ML-HSE06 gives monoclinic Cl1 Mg1 in C2/c a predicted band gap of 0.91 eV.
ML-HSE06 gives orthorhombic Hg1 O36 Re1 Ru11 Zr5 in Pmm2 a predicted band gap of 0.38 eV.
ML-HSE06 gives Ni3Sc2O6 in C2/m a predicted band gap of 4.67 eV.
ML-HSE06 predicts that hexagonal Be3 F9 Rb1 Zn1 in P-6c2 has a predicted band gap of 8.71 eV.
ML-HSE06+D3 predicts that monoclinic Ca1 Ge1 O5 Po1 in C2/c has a predicted band gap of 3.43 eV.
ML-HSE06 gives triclinic As1 Bi2 Cd2 Na2 Rb3 in P-1 a predicted band gap of 0.57 eV.
ML-HSE06 gives tetragonal Ag5 Cl8 Na1 in I-4 a predicted band gap of 0.00 eV.
ML-G0W0 with spin-orbit coupling predicts that Ba5Sc3Ga6Mo2N15 in C2/c has a predicted band gap of 1.33 eV.
ML-HSE06 predicts that hexagonal lithium fluoride (LiF) in P63mc has a predicted band gap of 10.14 eV.
ML-HSE06 predicts that monoclinic As2 Ca1 Ge1 O8 in Cm has a predicted band gap of 4.52 eV.
ML-HSE06 gives tetragonal Br1 Cd1 F2 Ga1 in P4mm a predicted band gap of 2.79 eV.
ML-HSE06 predicts that orthorhombic Br1 C1 Cl1 K1 in Cmcm has a predicted band gap of 4.20 eV.
ML-HSE06 gives triclinic B6 Mg2 O11 in P-1 a predicted band gap of 7.72 eV.
ML-HSE06 predicts that triclinic Cl6 Ga3 Hg1 in P-1 has a predicted band gap of 3.12 eV.
ML-HSE06 predicts that triclinic Ho2 O13 Te5 in P-1 (remark: 4f levels left out) has a predicted band gap of 4.20 eV.
ML-HSE06 gives triclinic C16H14N4O5 in P-1 a predicted band gap of 2.75 eV.
ML-HSE06 gives rhombohedral Ba3 Bi2 Ga2 O10 Sr1 in R3 a predicted band gap of 4.29 eV.
ML-HSE06 predicts that Sr5Nb6O20 in P21 has a predicted band gap of 3.86 eV.
ML-DD-r²SCANH with spin-orbit coupling predicts that tetragonal Mg3 Mn3 O2 Se4 in P-4m2 has a predicted band gap of 3.36 eV.
ML-HSE06 gives orthorhombic B1 F1 Hg1 N2 Sr1 in Pnma a predicted band gap of 3.11 eV.
ML-HSE06 predicts that LiCdAlF6 in P6322 has a predicted band gap of 7.45 eV.
ML-HSE06 predicts that hexagonal Sc1 Te16 W7 in P-6m2 has a predicted band gap of 0.00 eV.
ML-DD-RSH-CAM with spin-orbit coupling predicts that rhombohedral manganese phosphorus triselenide (MnPSe3) in R-3 has a predicted band gap of 2.73 eV.
ML-HSE06 predicts that monoclinic Cs2 O2 Se1 Zr1 in C2/m has a predicted band gap of 3.96 eV.